These calculated values have been blurred a little, so none is exact.

We report the approximate HSE06+SOC hole barrier from the first layer into the second for the InSb/InxAl1−xSb (x = 0.625) heterojunction on InSb(110) as -0.07 eV.
Going by approximate HSE06+SOC, the hole barrier from the first layer into the second for Hg0.3125Zn0.6875S0.1875Se0.8125/Zn0.375Cd0.625S on GaAs(001) should be 0.74 eV.
What does approximate HSE06+SOC give for the hole barrier from the first layer into the second of In0.875Ga0.125As/In0.8125Al0.1875As on In0.8125Al0.1875As(001)? 0.12 eV.
The hole barrier from the first layer into the second for InP/In0.625Ga0.375As0.9375P0.0625 on InP(001), according to approximate HSE06+SOC, is -0.32 eV.
The approximate HSE06+SOC data give the hole barrier from the first layer into the second for the HgxCd1−xS (x = 0.5)/MgS1−xSex (x = 0.9375) heterojunction on InP(110) as about 0.67 eV.
This section concerns the KNbO3/AgTaO3 heterojunction on SrTiO3(001), whose hole barrier from the first layer into the second in approximate dielectric-dependent hybrid+SOC is about -0.43 eV.
With approximate HSE06+SOC, the hole barrier from the first layer into the second for the ZnTe/Hg0.0625Cd0.75Mg0.1875Se heterojunction on ZnTe(001) is about 1.1 eV.
Our approximate HSE06+SOC estimate of the hole barrier from the first layer into the second for Al0.625Ga0.375As0.0625Sb0.9375/InAs on InAs(001) is about 0.38 eV.
Turning to the InAs1−xPx (x = 0.9375)/InxAl1−xAs (x = 0.75) heterojunction on GaSb(001), the approximate HSE06+SOC hole barrier from the first layer into the second amounts to -0.09 eV.
According to approximate HSE06+SOC, the hole barrier from the first layer into the second for Si0.03125Ge0.96875/Si0.875Ge0.125 on Si(001) equals about 0.6 eV.
Using approximate HSE06+SOC, we find that the hole barrier from the first layer into the second for the Ge/In0.4375Al0.125Ga0.4375P heterojunction on GaAs(110) is about 1.08 eV.
Approximate HSE06+SOC predicts the hole barrier from the first layer into the second for GaAs0.5Sb0.5/In0.5Al0.5As on In0.5Ga0.5As(001) to be about 0.7 eV.
The approximate HSE06+SOC data give the hole barrier from the first layer into the second for the InxGa1−xSb (x = 0.3125)/HgxMg1−xSe (x = 0.0625) heterojunction on InAs(110) as about 2.3 eV.
For reference, the approximate dielectric-dependent hybrid+SOC hole barrier from the first layer into the second for the PbHfxGe1−xO3 (x = 0.5)/YScO3 heterojunction on PbHf0.5Ge0.5O3(001) is about 0.82 eV.
For the hole barrier from the first layer into the second of the In0.75Ga0.25As0.5625P0.4375/InP heterojunction on InP(001), approximate HSE06+SOC yields about 0.24 eV.
Q: What is the approximate HSE06+SOC hole barrier from the first layer into the second for the InAs1−xPx (x = 0.5625)/InxGa1−xAs (x = 0.625) heterojunction on InP(001)? A: -0.20 eV.
For Hg0.625Mg0.375Se0.125Te0.875/Cd0.4375Mg0.5625Te on CdTe(001), the approximate HSE06+SOC hole barrier from the first layer into the second is 0.4 eV.
